The (10-11) surface plane of Ba2Cu2Sb2O (space group P63/mmc, #194) was studied in ML-r2SCAN, where its surface energy γ equals 0.65 J m-2. NbPt2/InAlP2(110) was studied in ML-r2SCAN, where its interfacial energy σ equals 0.75 J m-2. an InSb/MgS0.0625Se0.4375Te0.5 heterostructure, pseudomorphic on CdTe(001) was studied in ML-HSE06 with spin–orbit coupling (remark: this method failed a lab check), where its valence-band offset (InSb minus MgS0.0625Se0.4375Te0.5) equals 1.51 eV. Lu3Hf in contact with a-HfSiO4 was studied in ML-r2SCAN (remark: a learned potential made the glass; this method failed a lab check), where its eWF equals 3.71 eV.